Surrogate-model predictions

PaN (100)/ScSe (100) interface
functional: estimated r²SCAN+rVV10
work of separation W_sep: 1.2 J/m^2

ScGe2 (010)/Ir3Si (101) interface
functional: estimated r²SCAN+rVV10
work of separation W_sep: 3.77 J/m^2

Er (10-11)/LaRh (001) interface
functional: estimated r²SCAN+rVV10
work of separation W_sep: 2.24 J/m^2

Fm-3m TaC(100) on Pm-3n V3Sb(100)
functional: estimated r²SCAN+rVV10
work of separation W_sep: 2.91 J/m^2

Pnma ZrGe(001) on P41212 TeO2(110)
functional: estimated r²SCAN+rVV10
remark: this method failed a lab check: work of separation
work of separation W_sep: 1.9 J/m^2

SrNb4O6 (001)/Pt2Si (101) interface
functional: estimated r²SCAN+rVV10
work of separation W_sep: 1.77 J/m^2

ZrB12 (111)/Ni3C (01-12) interface
functional: estimated r²SCAN+rVV10
work of separation W_sep: 4.92 J/m^2

Cmcm CaAg(111) on P42/nmc HfO2(101)
functional: estimated r²SCAN+rVV10
remark: this method failed a lab check: work of separation
work of separation W_sep: 1.13 J/m^2

AlF3 (01-12)/AlGaN2 (010) [wurtzite (10-10)] interface
functional: estimated r²SCAN+rVV10
work of separation W_sep: 1.01 J/m^2

Fe2B (211)/NiAs (10-10) interface
functional: estimated r²SCAN+rVV10
work of separation W_sep: 2.44 J/m^2

hexagonal C (0001)/ThSe2 (001) interface
functional: estimated r²SCAN+rVV10
remark: this method failed a lab check: work of separation
work of separation W_sep: 0.33 J/m^2

Mg (0001)/ZrS2 (0001) interface
functional: estimated r²SCAN+rVV10
remark: this method failed a lab check: work of separation
work of separation W_sep: 0.77 J/m^2

Nb (100)/CdP2 (100) interface
functional: estimated r²SCAN+rVV10
remark: this method failed a lab check: work of separation
work of separation W_sep: 3.06 J/m^2

Pm-3m AuZn(111) on Fm-3m KF(100)
functional: estimated r²SCAN+rVV10
remark: this method failed a lab check: work of separation
work of separation W_sep: 0.52 J/m^2

Im-3m Fe(110) on Pna21 CdP2(010)
functional: estimated r²SCAN+rVV10
remark: this method failed a lab check: work of separation
work of separation W_sep: 2.17 J/m^2

Pt5Se4 (001)/Hf5Ge3 (10-10) interface
functional: estimated r²SCAN+rVV10
work of separation W_sep: 3.27 J/m^2